ML estimates for materials that may not exist:

ML-r²SCAN predicts that the (40-1) surface of Ca2 Ir1 O6 Pt1 (C2/m) (from the bulk band edges) has an ionisation energy of 5.01 eV.
ML-DD-r2SCANH gives Cu4 Na3 O8 Rb1 (P-3m1) a predicted electronic band gap of 2.97 eV.
ML-r2SCAN+rVV10 predicts that AcSbS3 (C2/c) has a ΔE_f of -1.43 eV per atom.
ML-r2SCAN with HSE06's shift predicts that amorphous Al50Ni38La12 oxide (remark: a learned potential made the glass; this method failed a lab check) has a predicted band gap energy by the Tauc method of 4.72 eV.
ML-r2SCAN+rVV10 gives PtCoO2(0001)/ScTaO4(11-1) (remark: this method failed a lab check) a W_sep of 2.56 J/m².
an ML model of the study of a defect (r2SCAN+rVV10, against HSE06's band edges) predicts that Al_{Sn} in As1 Sb3 Sn2 Zn2 (C2) (remark: further charges may be stable) has a defect formation energy E_f (E_F at midgap, most favorable chemical potentials) of 0.14 eV.
ML-HSE06 predicts that Cd5 Hg1 S2 Te4 (R3m) has a predicted electronic band gap of 0.81 eV.
ML-r2SCAN+rVV10 gives Ba6LaGdH12I6 (P-6m2) (remark: without LO-TO splitting) a top zone-centre optical mode of 1225 1/cm.
ML-PBEsol gives Cu2 Pt1 (P-3m1) a predicted electronic band gap of 0.00 eV.
ML-r2SCAN+rVV10 predicts that the (10-2) surface of Na2 O2 Pb1 (P-1) has a specific surface energy of 0.39 J/m².
ML-r2SCAN+rVV10 with HSE06 band edges gives ML SnSe2/VSe2 (remark: this method failed a lab check) an n-type SBH of 0.26 eV.
ML-r2SCAN+rVV10 with HSE06 band edges predicts that ML HfS2/Mg(10-10) (remark: this method failed a lab check) has an n-type SBH of 0.25 eV.
ML-HSE06 gives As2 O1 S1 Se1 (C2/m) a predicted electronic band gap of 1.59 eV.
ML-r2SCAN+rVV10 predicts that a-AlBaBOx (Al:Ba:B = 56:34:10) (remark: a learned potential made the glass) has a modulus of elasticity in tension of 63 GPa.
ML-r2SCAN and r2SCAN+rVV10 predicts that Ag2 In2 S3 Te1 (C2) has an ε_s of 10.5.
ML-BEEF-vdW, on RPBE's structures predicts that the (0001) surface of Cr2NbMo2 (R-3m) has an E_ads(H) from BEEF-vdW of -0.63 eV.